Output of a DFT surrogate for possibly hypothetical materials:

ML-DFT (r2SCAN) gives Gd2OS2 (space group P21/c) (at 300 K) an isotopically pure lattice thermal conductivity of 3.6 W/(m K).
ML-DFT (r2SCAN) predicts that MgMoSbO6 (space group P42nm) (at 300 K) has an isotopically pure lattice thermal conductivity of 16.2 W/(m K).
ML-DFT (r2SCAN) gives Ca2TiSnGe2O10 (space group P-1) a mean lattice thermal conductivity with one isotope of each element at 300 K by the Boltzmann equation in r2SCAN of 3.08 W/(m K).
ML-DFT (r2SCAN) gives Na6CdSe4 (sodium cadmium selenide) (space group P-1) (T = 300 K) an isotopically pure lattice thermal conductivity of 0.86 W/(m K).
ML-DFT (r2SCAN) predicts that As2PO6F3 (space group P4212) (T = 300 K) has an isotopically pure lattice thermal conductivity of 1.58 W/(m K).
ML-DFT (r2SCAN) gives Ca6MnO7(OH) (space group I4mm) (T = 300 K) an isotopically pure lattice thermal conductivity of 4.0 W/(m K).
ML-r2SCAN+rVV10 gives GeAsS (space group Pnna) (at 300 K) an isotopically pure lattice thermal conductivity of 5.5 W/(m K).
ML-DFT (r2SCAN) predicts that RbLiThS3 (rubidium lithium thorium sulfide) (space group Cmcm) (temperature: 300) has a mean lattice thermal conductivity with one isotope of each element at 300 K by the Boltzmann equation in r2SCAN of 1.86 W/(m K).
ML-r2SCAN+rVV10 predicts that Cs4Rb2AgBr5 (space group C2/m) (at 300 K) has an isotopically pure lattice thermal conductivity of 0.43 W/(m K).
ML-DFT (r2SCAN) gives Sc2WO6 (space group Pbcm) (temperature: 300) a mean lattice thermal conductivity with one isotope of each element at 300 K by the Boltzmann equation in r2SCAN of 6.4 W/(m K).
ML-r2SCAN+rVV10 gives MgCd2Te3 (magnesium cadmium telluride) (space group I-4m2) (T = 300 K) an isotopically pure lattice thermal conductivity of 4.1 W/(m K).
ML-r2SCAN+rVV10 gives Ga2TeS2 (space group I41md) (at 300 K) an isotopically pure lattice thermal conductivity of 4.7 W/(m K).
ML-DFT (r2SCAN) predicts that RaSc4O7 (radium scandium oxide) (space group Cmcm) (T = 300 K) has an isotopically pure lattice thermal conductivity of 4.9 W/(m K).
ML-DFT (r2SCAN) gives Ba2SrV2O8 (barium strontium vanadium oxide) (space group P-1) a mean lattice thermal conductivity with one isotope of each element at 300 K by the Boltzmann equation in r2SCAN of 1.14 W/(m K).
ML-r2SCAN+U predicts that CdMn2(PO4)2 (space group P-1) (at 300 K) has an isotopically pure lattice thermal conductivity of 2.07 W/(m K).
ML-DFT (r2SCAN) gives Tl2Ba2Pb2Mg3Ge4S16 (space group I-42d) (temperature: 300) a mean lattice thermal conductivity with one isotope of each element at 300 K by the Boltzmann equation in r2SCAN of 0.38 W/(m K).